Predictions of a model fitted to DFT:

According to an ML model of a dielectric-dependent hybrid with spin–orbit coupling, the junction between Ba$_x$Pb$_{1-x}$TiO$_3$ (x = 0.5) and Ba$_{0.5}$Pb$_{0.5}$Sn$_{0.25}$Ti$_{0.75}$O$_3$, (001) orientation, at the in-plane lattice constant of NaNbO$_3$ (remark: this method failed a lab check) has a VBO (first layer relative to the second layer) of 0.25 eV.
At the ML-r2SCAN level, a FeMo electrode on HfO$_2$ (remark: a learned potential made the glass; this method failed a lab check) shows a Φ$_m$,eff of 3.96 eV.
At the ML-r2SCAN level, Sr$_3$Ti$_2$InCoO$_{11}$ (P$\bar{4}$m2) shows an estimated energy gap of 0.00 eV.
According to ML-r2SCAN, RbBa$_2$BiO$_5$ (Immm) has an α$_V$/3 at 300 K of 14.3 ppm/°C.
According to an ML model of a learned potential, Ga$_{0.12}$Ge$_{0.12}$Sb$_{0.09}$Se$_{0.67}$ glass has a density (d) of 4.50 g/cm³.
According to ML-r2SCAN, MnCr$_2$Se$_4$ (Fd$\bar{3}$m) (remark: without LO-TO splitting) has an ω$_{max}$(Γ) of 285 cm⁻¹.
At the ML-r2SCAN level, the (100) facet of Rb$_3$AsTeSeO$_2$ (P2$_1$/c) shows a VBM depth below vacuum of 4.41 eV.
At the ML-r2SCAN+rVV10 with HSE06 band edges level, a tin-on-calcium substitution in HgCaTe$_2$ (P$\bar{4}$m2) (remark: further charges may be stable) shows a (0/-) defect level above the top of the valence band of 1.53 eV.
At the ML-r2SCAN level, the (10-12) surface of RhPd5 (P-3m1) shows an E$_{vac}$ − E$_F$ of 5.06 eV.
At the ML-r2SCAN level, Ga5BiSe2 (P63mc) shows a rigidity modulus of 20.7 GPa.
According to ML-r2SCAN with HSE06 band edges, a nitrogen-on-oxygen substitution in Mg$_6$TiO$_8$ (Fm$\bar{3}$m) (under the most favorable growth conditions for the defect) (remark: further charges may be stable) has an E$_{form}$ (E$_F$ at midgap) of 2.49 eV.
At the ML-r2SCAN+rVV10 level, silicon lanthanum oxynitride glass (La/(Si+La) = 0.07, N/(N+O) = 0.19) (remark: a learned potential made the glass) shows a mass per unit volume of 2.75 g/cm³.
At the ML-r2SCAN level, the (100) facet of Cd$_3$O$_2$S (Cmc2$_1$) shows a γ$_{surf}$ of 0.56 J/m2.
According to ML-r2SCAN, Nb$_3$Fe$_8$MoRh$_{12}$ (P$\bar{6}$2m) (remark: without LO-TO splitting) has an ω$_{max}$(Γ) of 277 cm⁻¹.
According to ML-r2SCAN+rVV10 with HSE06 band edges, Y(0001)/GaSe monolayer (remark: this method failed a lab check) has an electron injection barrier of 1.60 eV.
According to ML-r2SCAN+rVV10, Er$_2$MgSe$_4$ spinel has a rigidity modulus of 21.7 GPa.
At the ML-r2SCAN+rVV10 level, F-43m GaP(110) on Pm-3m HfIr3(110) (remark: this method failed a lab check) shows a work of separation of 3.77 J/m2.
According to ML-r2SCAN+rVV10, Na$_2$SiSeS$_2$ (Pccn) has a hole eff. mass of 1.67 m_e.
According to ML-HSE06, antisite sulfur on the tin sublattice in SnGeSeS (R3m) (remark: further charges may be stable) has a (+/0) defect level above the top of the valence band of 0.01 eV.
According to ML-PBEsol, the (01$\bar{1}$8) facet of LaScAl$_4$ (R$\bar{3}$m) has a γ$_{surf}$ of 1.30 J/m2.
At the ML-r2SCAN+rVV10 with HSE06 band edges level, CuZn(110) on Zr-ended CaZrO3(010) (orthorhombic perovskite structure) shows an electron injection barrier of 2.27 eV.
According to ML-r2SCAN, silicon aluminum boron oxynitride glass (Al/(Si+Al+B) = 0.18, B/(Si+Al+B) = 0.06, N/(N+O) = 0.1) (remark: a learned potential made the glass) has a static dielectric constant of 4.60.
At the ML-DD-RSH-CAM level, an aluminum-on-silicon substitution in Ta$_2$SiO$_7$ (P2) (remark: further charges may be stable) shows a (0/-) defect level above the top of the valence band of 1.84 eV.
According to ML-DD-r2SCANH with spin-orbit coupling, Sr$_2$Ba$_3$Si$_2$N$_6$ (P2$_1$/c) has an estimated energy gap of 2.90 eV.
At the ML-r2SCAN level, the (011) facet of ScNi$_2$In (Pmma) shows a γ$_{surf}$ of 1.48 J/m2.
At the ML-r2SCAN level, La3IrPt2Sn3 (P-62m) shows a plasma frequency of 2.76 eV.
At the ML-r2SCAN+rVV10 level, amorphous Hf48W32Al12Ta8 oxide (remark: a learned potential made the glass) shows a tensile modulus of 82 GPa.
According to ML-r2SCAN+rVV10 with HSE06 band edges, Pm-3m SrZrO3(110) on I4122 CdAs2(110) has a VBO (film relative to the substrate) of -2.65 eV.
According to ML-HSE06, a sulfur-on-phosphorus substitution in cobalt diphosphide (P2$_1$/c) (remark: further charges may be stable) has a (+/0) defect level above the top of the valence band of 0.66 eV.
At the ML model of a dielectric-dependent hybrid with spin–orbit coupling level, the junction between AgNbO$_3$ and Ba$_{0.5}$Sr$_{0.5}$Sn$_{0.5}$Ti$_{0.5}$O$_3$, (001) orientation, at the in-plane lattice constant of KTa$_{0.75}$Sb$_{0.25}$O$_3$ (remark: this method failed a lab check) shows a CBO (second layer relative to the first layer) of 1.86 eV.
At the ML-r2SCAN level, Si$_{0.57}$Ta$_{0.26}$Sc$_{0.17}$O$_{2.045}$ glass (remark: a learned potential made the glass) shows an estimated electronic gap counting tail states of 4.01 eV.
According to ML-r2SCAN with HSE06 band edges, a nickel-on-indium substitution in corundum-type indium(III) sulfide (remark: further charges may be stable) has a (+/0) defect level above the top of the valence band of 0.65 eV.